Values estimated by a neural network (not simulated directly):

Formula; Symmetry; Case; Method; Remark; Result
InGaO3; R-3; Si on Ga's site; ML-HSE06; further charges may be stable; E_CBM - E(+/0) 0.01 eV
Fe5AlTi4CaN3; P-3m1; -; ML-r²SCAN; -; atomic volume 12.6 Å³ per atom
In4NaK3Br16; P4/mmm; -; ML-r2SCAN+rVV10; -; atomic volume 34.8 Å³ per atom
Nb4TiMg; Pm; -; ML-r²SCAN; -; L* value 81.5
Ag2MnF6; C2/m; -; ML-r²SCAN; -; atomisation energy per atom including spin-orbit effects 3.62 eV/atom
Ag4In4CdTe3S3O3; P-1; -; ML-r2SCAN+rVV10; -; ω_max 576 1/cm
Lu7O9F3; R3; -; ML-r²SCAN; -; atomic volume 13.5 Å³ per atom
Zn4CuPt5; P4/mmm; -; ML-r²SCAN; -; atomic volume 13.9 Å³ per atom
IrLi6Na2O6; C2/m; -; ML-r2SCAN shifted to the HSE06 gap; -; birefringence Δn at long wavelengths 0.29
MnRaLa2O6; P21/c; -; ML-r2SCAN+U shifted to the HSE06 gap; -; predicted E_onset − E_g 0.181 eV
C4H10N4O2; P21/c; -; ML-r2SCAN+rVV10 shifted to the HSE06 gap; -; direct-transition absorption onset at α = 10 × 10⁴ cm⁻¹ 6.54 eV
Lu2AlMgC; P4/mmm; -; ML-r²SCAN; -; ε_2 at 633 nm 13.2